Estimates for ideal, clean interfaces

Task: estimate the ML-r2SCAN+rVV10 result for cubic LuS(100) grown on tetragonal ZrH2(112).
Answer: work of separation 1.36 J m-2

Q: What does ML-r2SCAN+rVV10 give for cubic TbHg(110) grown on hexagonal ZrB2(10-11)?
A: The work of separation is 2.59 J m-2.

Task: estimate the ML-r2SCAN+rVV10 result for I4/mmm TiAl3(001) on Pnma ThSe2(001) (remark: this method failed a lab check: work of separation).
Answer: work of separation 1.69 J m-2

Q: What does ML-r2SCAN+rVV10 give for trigonal Sb2Te(0001) grown on trigonal La2O3(01-11) (remark: this method failed a lab check: work of separation)?
A: The work of separation is 0.37 J m-2.